ML estimates for possibly hypothetical materials:

[ML-r2SCAN+rVV10] ScBi4P2S5 (P3m1): predicted band gap = 0.00 eV
[ML-DD-RSH-CAM] TeO2 (tellurium dioxide) (P212121, #19), substitutional Mg impurity at the Te site (Mg_Te) (remark: further charges may be stable): transition level above valence band (0/-1) = 1.49 eV
[ML-r2SCAN+rVV10] non-crystalline Ga-doped SnO2 (22 cation % Ga) (remark: a learned potential made the glass): Young's modulus = 131 GPa
[ML-r2SCAN] Be/InP(110): interface energy = 1.61 J/m²
[ML-r2SCAN] In6Mg6Sr (Immm, #71): formation energy = -0.22 eV per atom
[ML-PBEsol] CuLa4Ge8 (Pmm2, #25): predicted band gap = 0.00 eV
[ML-r2SCAN] VSr2N3 (010) surface (Cmce, #64): ionization potential = 2.40 eV
[an ML model of the study of adsorption in HSE06 (starting from r2SCAN's structures)] Bi2TiTa3Hf4P (101) surface (Pnma, #62): adsorption energy of H by HSE06 = -1.31 eV